According to ML-DFT-r2SCAN, a LaCo2Cu3(001) slab [Cmmm, #65] has a surface formation energy of 1.53 J/m2. According to ML-DFT-HSE06, the (10-10) surface of Ba7BrClF12 [P-6] (from the bulk band edges) has an ionization energy of 7.09 eV. At the ML model of a learned potential level, amorphous Si77Mg23 oxide shows a ρ of 2.32 g/cm³. At the ML-HSE06 + spin-orbit coupling level, the ZnTe/In0.6875Al0.1875Ga0.125As heterojunction on InP(001) (remark: this method failed a lab check) shows a band offset CBM(In0.6875Al0.1875Ga0.125As) − CBM(ZnTe) of -1.31 eV.